{"compound": "Au₄HgCd₅Mg₂S₁₀", "space_group": "Ibam, no. 72", "method": "ML-r2SCAN, without spin-orbit coupling, over all directions", "CBM effective mass [m_0]": 0.31}